Rough figures, taken from calculations and perturbed at random

ZB GaAs, H–In defect pair (H_{i}–In_{Ga}) / approximate HSE06 / binding energy (positive if they attract) (In_Ga(0) + H_i(-1) → In_Ga–H_i(-1)) 0.15 eV
cubic Sc2O3 (Ia-3), interstitial H next to interstitial H / approximate HSE06 / binding energy (positive if they attract) (Fermi level at the conduction band's bottom) -0.58 eV
wurtzite GaN (P63mc), Cd on Ga's site next to Mn on Ga's site / approximate HSE06 / binding energy (positive if they attract) (Fermi level at the valence band's top) 0.52 eV
HfZrO4 (Pc), C on O's site next to W on Hf's site, an ordered alloy / approximate HSE06 (remark: the host may rearrange around C_O–W_Hf(+8); C_O–W_Hf(+8) may not be converged; the host may rearrange around C_O(+6); C_O(+6) may not be converged) / binding energy (positive if they attract) (C_O(+6) + W_Hf(+2) → C_O–W_Hf(+8)) -0.95 eV
diamond cubic Si (#227), H–P defect pair (H_{i}–P_{Si}) / approximate HSE06 / binding energy (positive if they attract) (Fermi level at the valence band's top) -0.77 eV
β-Ga2O3 (#12), N–Ca defect pair (NO–CaGa) / approximate HSE06 (remark: Ca_Ga–N_O(+1) has rearranged away from the named sites; the host may rearrange around Ca_Ga–N_O(+1)) / transition level above valence band (+1/-1) 1.94 eV
InGaZnO4 (#10), vacancy–Hf defect pair (VO–HfIn), an ordered alloy / approximate HSE06 / binding energy (positive if they attract) (Hf_In(+1) + v_O(0) → Hf_In–v_O(+1)) -0.41 eV
4H-SiC (#186), Be–B defect pair (BeSi–BC) / approximate HSE06 (remark: B_C–Be_Si can rearrange into a lower defect) / binding energy (positive if they attract) (B_C(-1) + Be_Si(-2) → B_C–Be_Si(-3)) -1.97 eV